Source of all values: a machine-learned model estimating the named method's output, not calculations or measurements. Some random noise has been added.

For a system consisting of the dititanium nitride/SiGe (001) heterointerface hosting interstitial boron (remark: an idealized interface), the surrogate r2SCAN energy of segregation (dopant at the optimal interface site minus dopant in the semiconductor) is about -2.52 eV.
Here the interface segregation energy (referenced to the dopant inside the semiconductor, negative if the best interface site attracts it) for sulfur occupying one Si site at the plane of contact between hafnium and silicon (001) (remark: an idealized interface) is given by surrogate r2SCAN as -3.3 eV.
Next is zirconium at an interstitial site at the interface of TiPt₈ on SiGe (110) (remark: an idealized interface), where surrogate r2SCAN puts the segregation energy at -3.6 eV.
Here the segregation energy per dopant atom for substitutional aluminum on the Si site at the plane of contact between lanthanum and silicon (111) (remark: an idealized interface) is given by surrogate r2SCAN as -1.12 eV.
The entry for one titanium atom in an interstitial position placed at the yttrium diboride-on-germanium (001) interface (remark: an idealized interface) records the surrogate r2SCAN interface segregation energy (referenced to the dopant inside the semiconductor, negative if the best interface site attracts it) as -2.7 eV.
In the case of silver at an interstitial site where indium meets germanium (111) (remark: an idealized interface), the segregation energy (dopant energy at the best interface site minus that inside the semiconductor) from surrogate r2SCAN is -2.3 eV.
With exchange and correlation described by surrogate r2SCAN, the segregation energy (negative when the best interface site is more stable than a site inside the semiconductor) for chromium at an interstitial site at the interface between calcium and silicon (110) (remark: an idealized interface) is -1.3 eV.
Estimated segregation energy (best interface site versus semiconductor bulk, negative values favour pile-up) for titanium nitride (rock salt) on silicon (001) with substitutional zinc on the Si site at the interface (remark: an idealized interface) (surrogate r2SCAN): -2.0 eV.
Q: What is the surrogate r2SCAN bulk-to-interface transfer energy (dopant energy at the best interface site minus that in the semiconductor) for tungsten at an interstitial site sitting between the titanium film and the germanium (110) surface (remark: an idealized interface)? A: about -3.07 eV.
Here the bulk-to-interface segregation energy for an interface between sodium and SiGe (001) containing substitutional tin (remark: an idealized interface) is given by surrogate r2SCAN as -0.54 eV.
For an interstitial cobalt atom at the buried interface of niobium-covered germanium (001) (remark: an idealized interface), surrogate r2SCAN gives the segregation energy per atom (most stable interface position minus a position inside the semiconductor) as -2.5 eV.
We report the surrogate r2SCAN dopant segregation energy (positive if the dopant prefers the semiconductor interior to every interface site) for a single scandium interstitial sitting between the La₅Si₃ (relaxed from COD 1531377) film and the silicon (001) surface (remark: an idealized interface) as -1.54 eV.
The best-site segregation energy (interface minus semiconductor interior) for the niobium digermanide/silicon (111) heterointerface hosting a substitutional sulfur atom (remark: an idealized interface), according to surrogate r2SCAN, is -2.52 eV.
Here the segregation energy (negative when the best interface site is more stable than a site inside the semiconductor) for zinc on the Si sublattice at the interface between TaNi₂ and silicon (111) (remark: an idealized interface) is given by surrogate r2SCAN as -2.10 eV.
With the surrogate r2SCAN functional, the bulk-to-interface segregation energy for one gold atom in an interstitial position in the interfacial region of niobium digermanide (CrSi2 type)/silicon (001) (remark: an idealized interface) works out to -2.2 eV.
The value we adopt for the surrogate r2SCAN segregation energy (negative when the best interface site is more stable than a site inside the semiconductor) of the a-Al₀.₆Nd₀.₄O₁.₅/silicon (001) interface with the Cr_i defect (remark: an idealized interface; a learned potential made the glass) is 0.3 eV.
Surrogate r2SCAN predicts the interface segregation energy for a single oxygen interstitial at the silicon (001) face beneath a layer of zinc (remark: an idealized interface) to be -0.66 eV.
[surrogate r2SCAN] The segregation energy per atom (most stable interface position minus a position inside the semiconductor) for the zirconium interstitial sitting between the scandium monogermanide film and the silicon (001) surface (remark: an idealized interface) is about -3.1 eV.
